A fitted model's guesses for materials that may not exist (not calculations).

ML-r2SCAN+rVV10 run on Y2AsO7 in C2/m finished: estimated band gap Eg = 1.46 eV
ML-r2SCAN+rVV10 run on NiAl(110) on TiAl-ended Ti3AlN(001) (antiperovskite structure) (remark: this method failed a lab check) finished: interfacial cleavage energy = 3.04 J m⁻²
ML-r²SCAN run on CaY2Mg2 in Cmcm finished: plasma frequency = 2.47 eV
ML-HSE06 run on AgUCl6 in C2 finished: estimated band gap Eg = 2.56 eV
an ML model of the study of a defect (r2SCAN, against HSE06's band edges) run on Li2BaTe2 in Pnma, substitutional P on the Te site (remark: further charges may be stable) finished: defect formation energy for a midgap Fermi level, minimized over the allowed atomic chemical potentials = 0.69 eV
ML-r2SCAN with hybrid band edges run on GaN–a-Ta0.7Si0.3O2.35 interface (remark: a learned potential made the glass; this method failed a lab check) finished: electron injection barrier = 1.56 eV
ML-r²SCAN run on amorphous Ni60Zn40 (remark: a learned potential made the glass) finished: energy of formation = -0.07 eV/atom
ML-HSE06 run on C3H4KN3OSe3 in P-1 finished: estimated band gap Eg = 2.14 eV